Estimates, from a fitted model

Na₃H₁₀Br₂P₂CO₁₁ (P-1, #2)'s room-temperature ML-estimated volume per atom is 11.74 Å³.
Here we consider Ba1.7Sr0.3YbCe0.018NbO6.036, which has an ML-estimated dielectric constant of 36.4.
Thanks — so CsGdSe₂ has an ML-estimated E_g of 3.07 electron volts, right?
The room-temperature ML-estimated band gap energy in Eu₂MnRe₂S₆Se is 1.4 eV.